formula & symmetry & case & theory & remark & result \\
\hline
BaSr3Au2 & C2/m & - & ML-DFT-r2SCAN & - & average linear thermal expansivity at room temperature 17.6 10⁻⁶/K \\
Ca in the Cu matrix (T = 800 K) & - & - & ML-DFT-r2SCAN & - & free energy change per solute atom on segregation from the bulk to grain boundaries -1.33 eV \\
rhombohedral AgSmS$_2$ & R$\bar{3}$m, rhombohedral & (0001) facet, from the bulk band edges & ML-r2SCAN+rVV10 & 4f levels left out & E$_{vac}$ − E$_{VBM}$ 4.98 eV \\
a-GeSbTe (atomic ratio Ge:Sb:Te = 25:36:39) & - & - & ML-DFT-HSE06 & a learned potential made the glass & estimated E$_g$ excluding tail states 1.17 eV \\